Machine-learning estimates for materials that may not exist (not simulated directly)

monoclinic In2Pt2Sr (C2/m, No. 12) by ML-DFT-r2SCAN → ħω_p 4.67 eV
Sr2La3Ga4CoNi (C2/m) by ML-DFT-r2SCAN → ħω_p 1.94 eV
hexagonal Al3Au2Y (P6/mmm, No. 191) by ML-DFT-r2SCAN → ħω_p 4.90 eV
La4Mg8Cu3Rh6 (I-42m) by ML-DFT-r2SCAN → ħω_p 2.84 eV
tetragonal In2AsN (I-42d, No. 122) by ML-r2SCAN+rVV10 → ħω_p 0.69 eV
orthorhombic Pd4Co2P3 (Ibca, No. 73) by ML-DFT-r2SCAN → ħω_p 2.97 eV
MnAg2 (Cm) by ML-DFT-r2SCAN → ħω_p 5.30 eV
orthorhombic GaTa (Cmmm, No. 65) by an ML model of the bands' velocities (r2SCAN, with PBEsol's spin-orbit correction) → r2SCAN plasma frequency 4.66 eV
orthorhombic Al4Pd2Y5 (Pbam, No. 55) by ML-DFT-r2SCAN → ħω_p 2.72 eV
YThSn2Pd3Ru2 (P63/mmc) by ML-DFT-r2SCAN → ħω_p 3.53 eV
orthorhombic W5O12F2 (Cmmm, No. 65) by ML-DFT-r2SCAN → ħω_p 3.62 eV
trigonal MoV2Ta6Zr18 (P321, No. 150) by ML-DFT-r2SCAN → ħω_p 2.13 eV
orthorhombic In5Sc (Cmmm, No. 65) by ML-DFT-r2SCAN → ħω_p 5.72 eV
Hf2Pd2Cu (P4/mbm) by ML-DFT-r2SCAN → ħω_p 3.92 eV
orthorhombic Sn2SrBaSb (Imm2, No. 44) by ML-r2SCAN+rVV10 → ħω_p 2.58 eV
monoclinic NbZrYN3 (P2_1/m, No. 11) by ML-DFT-r2SCAN → ħω_p 2.53 eV
Si9Ge6Pd25 (P4/n) by ML-DFT-r2SCAN → ħω_p 3.06 eV
tetragonal CuCaSr2Zn (P4/mmm, No. 123) by ML-DFT-r2SCAN → ħω_p 3.57 eV
tetragonal ZrAc2NiS5 (P4mm, No. 99) by ML-DFT-r2SCAN → ħω_p 0.65 eV
tetragonal Ac3GeS2 (I4/mmm, No. 139) by ML-DFT-r2SCAN → ħω_p 3.48 eV
orthorhombic Mn2Sc12As7Se9 (Cmmm, No. 65) by ML-DFT-r2SCAN → ħω_p 1.91 eV
orthorhombic AgSr6Si2 (Immm, No. 71) by ML-DFT-r2SCAN → ħω_p 1.52 eV
tetragonal In6AuSr (P4/mmm, No. 123) by ML-DFT-r2SCAN → ħω_p 4.89 eV
hexagonal W4Ni3 (P6_3/m, No. 176) by ML-DFT-r2SCAN → ħω_p 3.36 eV